Estimates, from a fitted model

# ML-estimated bulk modulus K [GPa]
Ni₀.₃₈₄₈Ga₀.₀₉₆₂Fe₂.₅₁₄O₄ is 194
Ca₂Tl₂C₃O₉ is 46.2
LiZn₂CdF₇ is 78
KScSn₂S₆ is 26.6
Ba₀.₉Sr₀.₁ZnAsF is 56
B₂Zr₄N₆C is 211
WH is 258
YZn₃I₉ is 13.0
C2/m Sc6As5 is 91
KScGeO₄ is 79
SrCd₈Te₃Se₆ is 46.4
Fe4As3H4NO12 is 61
H₄O₆SZn is 39.4
SbAl₂Se₄ is 21.3
Au₀.₅Pd₀.₅Te₂ is 52
MnCo is 168